These calculated values have been blurred a little, so none is exact.

The approximate r²SCAN+rVV10 with HSE06 band edges result for the VBO (BaO relative to TmNiSb) of the cubic BaO (100)/half-Heusler TmNiSb (100) interface (remark: 4f levels left out) is -2.6 eV.
Applied to F-43m InP(111)B on P63/mmc WS2(0001), approximate r²SCAN+rVV10 with HSE06 band edges gives the VBO (InP relative to WS$_2$) as 0.74 eV.
Approximate r²SCAN+rVV10 with HSE06 band edges VBO (CaCd$_2$P$_2$ relative to SnSe$_2$) for the trigonal CaCd$_2$P$_2$ (0001)/trigonal SnSe$_2$ (0001) interface: about 1.03 eV.
As for F-43m GaN(111)A on P63/mmc WS2(0001), the VBO (GaN relative to WS$_2$) with approximate r²SCAN+rVV10 with HSE06 band edges comes out at -1.80 eV.
Next is the cubic C (111)/trigonal SnSe$_2$ (0001) interface, where approximate r²SCAN+rVV10 with HSE06 band edges puts the VBO (C relative to SnSe$_2$) at about -0.9 eV.
As for the cubic SrZrO$_3$ (110)/trigonal B$_2$O$_3$ (01$\bar{1}$1) interface, the VBO (SrZrO$_3$ relative to B$_2$O$_3$) with approximate r²SCAN+rVV10 with HSE06 band edges comes out at about 0.8 eV.
Entry for the trigonal CaZn$_2$P$_2$ (0001)/cubic OsSi (100) interface: approximate r²SCAN+rVV10 with HSE06 band edges VBO (CaZn$_2$P$_2$ relative to OsSi) = -0.2 eV.
Our approximate r²SCAN+rVV10 with HSE06 band edges estimate of the VBO (RuAl$_2$ relative to SiC$_2$N$_4$) for the TiSi2-type RuAl$_2$ (001)/cubic SiC$_2$N$_4$ (111) interface is about 3.1 eV.
Estimated VBO (CdS relative to K$_3$OI) for the hexagonal CdS (11$\bar{2}$0)/antiperovskite K$_3$OI (110) interface (approximate r²SCAN+rVV10 with HSE06 band edges): -1.87 eV.
The approximate r²SCAN+rVV10 with HSE06 band edges VBO (GeTe relative to GaP) for the cubic GeTe (100)/cubic GaP (110) interface is 0.8 eV.
[approximate r²SCAN+rVV10 with HSE06 band edges] The VBO (NaYS$_2$ relative to Cu$_2$ZnSnSe$_4$) for R-3m NaYS2(10-14) on I-4 Cu2ZnSnSe4(001) is -1.9 eV.
The approximate r²SCAN+rVV10 with HSE06 band edges result for the VBO (PbF$_2$ relative to Co$_3$O$_4$) of the β-PbF$_2$ (110)/spinel Co$_3$O$_4$ (110) interface is about -1.62 eV.
The approximate r²SCAN+rVV10 with HSE06 band edges data give the VBO (AlInN$_2$ relative to Ta$_2$O$_5$) for the orthorhombic AlInN$_2$ (010) [wurtzite (10-10)]/monoclinic Ta$_2$O$_5$ (100) interface as about 1.9 eV.
The approximate r²SCAN+rVV10 with HSE06 band edges data give the VBO (BN relative to BP) for the hexagonal BN (0001)/cubic BP (111)B interface as about -0.9 eV.
Approximate r²SCAN+rVV10 with HSE06 band edges predicts the VBO (SrNb$_2$O$_6$ relative to GaP) for the monoclinic SrNb$_2$O$_6$ (010)/cubic GaP (110) interface to be -3.29 eV.
